# Learned estimates of DFT results

[ML-r²SCAN+rVV10] a-Mg0.09Si0.37Te0.54 (remark: a learned potential made the glass): Young's modulus = 25.0 GPa
[ML-r2SCAN] orthorhombic NdBiW2O9 in Pnma: hole mass = 4.6 m₀
[ML-r²SCAN+rVV10 with HSE06 band edges] tetragonal Sr3Ti2O7(001)/InSe(0001) (P63/mmc): valence band offset ΔEv (positive if lower in InSe) = 0.51 eV
[ML-r2SCAN] amorphous Y49B24Si27 (remark: a learned potential made the glass): E_form = -0.43 eV per atom
[ML-r2SCAN] Fe in Ru at 850 K: grain boundary segregation free energy = -0.29 eV
[ML-r2SCAN] trigonal Na2TiF6 (sodium hexafluorotitanate) in P-3m1 (remark: without LO-TO splitting): ω_max(Γ) = 631 1/cm
[ML-r2SCAN] cubic Ti6IrCu in F4132: heat of formation = -0.32 eV per atom
[ML-r2SCAN] cubic Na3In2V3O12 in Ia-3d: modulus of rigidity = 39.6 GPa
[ML-r²SCAN+rVV10] fangite (Tl3AsS4): predicted Eg = 1.72 eV
[ML-r2SCAN] orthorhombic TiS2 (titanium disulfide) in Fddd, S–Ti antisite pair, charge: 0: site-exchange energy for two neighboring atoms = 5.28 eV
[ML-r²SCANh] trigonal Ti2Ag2Ge4O13 in P312: ε(0) = 12.7
[ML-r²SCAN+rVV10] a-Ge0.42Sb0.29Te0.29 (remark: a learned potential made the glass): mass density ρm = 5.69 g cm⁻³